Mg$_{2}$HgCdSe$_{4}$ in I-42m, neutral Hg vacancy defect (VHg), under mercury-rich conditions | ML-r2SCAN meta-GGA | formation energy: 2.96 eV
Mg$_{4}$HfTi$_{5}$O$_{16}$ in Cm, neutral O vacancy defect (VO), under oxygen-rich conditions | ML-r2SCAN meta-GGA | formation energy: 5.74 eV
Cr$_{2}$TiSe$_{4}$ in Cm, neutral Se vacancy defect (VSe), under selenium-rich conditions | ML-r2SCAN meta-GGA | formation energy: 3.05 eV
CoPdSi in Pnma, neutral Si vacancy, Si-rich | ML-r2SCAN meta-GGA | formation energy: 2.49 eV
Sc$_{6}$CuP$_{2}$ in P-62m, neutral Sc vacancy defect (VSc), under scandium-rich conditions | ML-r2SCAN meta-GGA | formation energy: 1.83 eV
kesterite-type copper zinc silicon selenide, neutral Cu vacancy defect (VCu), under copper-rich conditions | ML-r2SCAN meta-GGA | formation energy: 0.14 eV
Cd$_{5}$Ga$_{2}$Te$_{8}$ in I-4m2, neutral Te vacancy defect (VTe), under tellurium-rich conditions | ML-r2SCAN+rVV10 | formation energy: 2.15 eV
Nb$_{7}$B$_{4}$N$_{4}$ in Immm, neutral Nb vacancy defect (VNb), under niobium-rich conditions | ML-r2SCAN meta-GGA | formation energy: 2.40 eV